A fitted model's guesses for real and hypothetical materials (not first-principles results)

We ran ML-HSE06 + spin-orbit coupling on the Si0.09375Ge0.90625–In0.0625Al0.9375P heterointerface, pseudomorphic on Ge(001) (remark: this method failed a lab check) and found that its valence band offset of Si0.09375Ge0.90625 with respect to In0.0625Al0.9375P is 1.37 eV.
We ran ML-HSE06 + spin-orbit coupling on the InAs–In0.4375Ga0.5625As heterointerface, pseudomorphic on GaSb(001) (remark: this method failed a lab check) and found that its valence band offset of InAs with respect to In0.4375Ga0.5625As is -0.18 eV.
When the GaP0.8125Sb0.1875–Zn0.25Mg0.75S heterointerface, pseudomorphic on GaAs(001) is calculated with ML-HSE06 + spin-orbit coupling (remark: this method failed a lab check), the valence band offset of GaP0.8125Sb0.1875 with respect to Zn0.25Mg0.75S is 2.22 eV.
We ran ML-HSE06 + spin-orbit coupling on the AlAs–Si0.5625Ge0.4375 heterointerface, pseudomorphic on GaAs(001) (remark: this method failed a lab check) and found that its valence band offset of AlAs with respect to Si0.5625Ge0.4375 is -0.79 eV.
We ran ML-HSE06 + spin-orbit coupling on the Hg0.3125Zn0.5Mg0.1875Se–In0.0625Al0.9375As0.3125P0.6875 heterointerface, pseudomorphic on ZnSe(001) (remark: this method failed a lab check) and found that its valence band offset of Hg0.3125Zn0.5Mg0.1875Se with respect to In0.0625Al0.9375As0.3125P0.6875 is 0.02 eV.
When the GaAs0.5P0.5–In0.6875Al0.125Ga0.1875As heterointerface, pseudomorphic on InP(001) is calculated with ML-HSE06 + spin-orbit coupling (remark: this method failed a lab check), the valence band offset of GaAs0.5P0.5 with respect to In0.6875Al0.125Ga0.1875As is 0.08 eV.
When AlAs/AlP0.25Sb0.75 on InP(001) is calculated with ML-HSE06 + spin-orbit coupling (remark: this method failed a lab check), the valence band offset of AlAs with respect to AlP0.25Sb0.75 is -0.62 eV.
When the In0.9375Ga0.0625As–In0.5625Al0.4375P heterointerface, pseudomorphic on In0.3125Ga0.6875P(001) is calculated with ML-HSE06 + spin-orbit coupling (remark: this method failed a lab check), the valence band offset of In0.9375Ga0.0625As with respect to In0.5625Al0.4375P is 1.03 eV.
We ran ML-HSE06 + spin-orbit coupling on the Zn0.6875Cd0.3125Se–Zn0.75Mg0.25Se0.6875Te0.3125 heterointerface, pseudomorphic on GaAs(001) (remark: this method failed a lab check) and found that its valence band offset of Zn0.6875Cd0.3125Se with respect to Zn0.75Mg0.25Se0.6875Te0.3125 is -0.37 eV.
When Al0.8125Ga0.1875Sb/InAs0.3125P0.6875 on GaAs(001) is calculated with ML-HSE06 + spin-orbit coupling (remark: this method failed a lab check), the valence band offset of Al0.8125Ga0.1875Sb with respect to InAs0.3125P0.6875 is 0.87 eV.
When the Ge–Al0.1875Ga0.8125As0.75Sb0.25 heterointerface, pseudomorphic on GaAs(001) is calculated with ML-HSE06 + spin-orbit coupling (remark: this method failed a lab check), the valence band offset of Ge with respect to Al0.1875Ga0.8125As0.75Sb0.25 is 0.31 eV.
We ran ML-HSE06 + spin-orbit coupling on the GaP–GaAs heterointerface, pseudomorphic on GaAs(001) (remark: this method failed a lab check) and found that its valence band offset of GaP with respect to GaAs is -0.28 eV.
When the Hg0.0625Zn0.75Cd0.1875S0.75Te0.25–Al0.75Ga0.25As0.25Sb0.75 heterointerface, pseudomorphic on GaAs(001) is calculated with ML-HSE06 + spin-orbit coupling (remark: this method failed a lab check), the valence band offset of Hg0.0625Zn0.75Cd0.1875S0.75Te0.25 with respect to Al0.75Ga0.25As0.25Sb0.75 is -1.32 eV.
When InAs0.875Sb0.125/Al0.5Ga0.5Sb on In0.6875Al0.3125P(001) is calculated with ML-HSE06 + spin-orbit coupling (remark: this method failed a lab check), the valence band offset of InAs0.875Sb0.125 with respect to Al0.5Ga0.5Sb is -0.35 eV.
When the In0.1875Al0.8125As–AlAs heterointerface, pseudomorphic on Ge(110) is calculated with ML-HSE06 + spin-orbit coupling (remark: this method failed a lab check), the valence band offset of In0.1875Al0.8125As with respect to AlAs is 0.21 eV.
We ran ML-HSE06 + spin-orbit coupling on the Si0.09375Ge0.90625–In0.625Ga0.375P heterointerface, pseudomorphic on InP(110) (remark: this method failed a lab check) and found that its valence band offset of Si0.09375Ge0.90625 with respect to In0.625Ga0.375P is 0.91 eV.